Li3Pd3Tl2 [R3m, rhombohedral] / ML-r2SCAN / worst-axis ρ0λ: 15.3 ×10⁻¹⁶ Ω m²
LaRhIn [C2/m] / ML-r2SCAN / worst-axis ρ0λ: 36.8 ×10⁻¹⁶ Ω m²